Formula & Space group & Functional & Remark & Highest zone-center phonon frequency [cm-1] \\
\hline
Ta5B3Os8N7 & R-3, #148 & ML-DFT (r2SCAN) & without LO-TO splitting & 830 \\